{"compound": "Pb2CoTaO6", "space_group": "Fm-3m", "system": "N on O's site", "method": "an ML model of the study of a defect (r2SCAN+rVV10, against HSE06's band edges)", "remark": "further charges may be stable", "defect's formation energy in mid-gap, under the growth that favours it [eV]": 3.09}
{"compound": "YMgGaCu3", "space_group": "Pmm2", "method": "ML-r²SCAN", "shear modulus [GPa]": 41.9}
{"compound": "Cu (copper)", "space_group": "I4/mmm, tetragonal", "system": "dilute limit of Mn doping", "method": "ML-r²SCAN", "heat of solution from its element [eV]": 0.12}
{"compound": "ScHfMg4", "space_group": "F-43m", "method": "ML-r²SCAN", "energy of formation [eV per atom]": 0.04}
{"compound": "film of P31c Si3N4(10-10) on P4/nmm BiOCl(001)", "method": "ML-r2SCAN+rVV10 with HSE06 band edges", "valence offset (film less substrate) [eV]": 1.78}
{"compound": "ZrP2S6", "space_group": "P4_2/m, tetragonal", "system": "O(S), at the allowed chemical potentials that minimize its formation energy", "method": "ML-r2SCAN with HSE06 band edges", "remark": "further charges may be stable", "formation energy with Fermi level in mid gap [eV]": 0.42}
{"compound": "KTaO3(110) (cubic perovskite type)/Re(0001) interface", "method": "ML-r2SCAN+rVV10", "remark": "this method failed a lab check", "work of separation [J/m²]": 1.28}
{"compound": "In2O3(110) (bixbyite structure)/AgMg(110) interface", "method": "ML-r2SCAN+rVV10 with HSE06 band edges", "electron barrier [eV]": -0.33}
{"compound": "LiGaMo2Se8", "space_group": "C2/c, monoclinic", "method": "ML-r²SCAN", "electronic permittivity": 8.8}
{"compound": "HfNbO4", "space_group": "I4_1md, tetragonal", "system": "neutral V(O), O-rich growth conditions", "method": "ML-r²SCAN", "defect formation energy [eV]": 6.43}
{"compound": "CaRh3Zn2", "space_group": "P6/mmm", "system": "(21-30) surface", "method": "ML-r²SCAN", "surface energy [J/m²]": 1.58}
{"compound": "film of crystalline Zr3Mg on a-SiO2", "method": "ML-r²SCAN", "remark": "a learned potential made the glass", "unrelaxed work of separation [J/m²]": 2.76}
{"compound": "La6PdNa5", "space_group": "Cmmm", "system": "(010) surface", "method": "ML-r²SCAN", "work function [eV]": 2.68}
{"compound": "film of P4/nmm SmSF(001) on F-43m InP(110), coincidence cell 2", "method": "ML-r2SCAN+rVV10 with HSE06 band edges", "remark": "4f levels left out", "valence offset (film less substrate) [eV]": -1.49}
{"compound": "In0.1875Ga0.8125As0.5625P0.4375/InAlP (68.75% In) heterojunction, strained to GaAs (001)", "method": "ML-HSE06 + spin-orbit coupling", "remark": "this method failed a lab check", "electron barrier from the first layer into the second [eV]": 0.22}
{"compound": "Hf3TiO8", "space_group": "P1", "method": "ML-HSE", "estimated band gap [eV]": 4.73}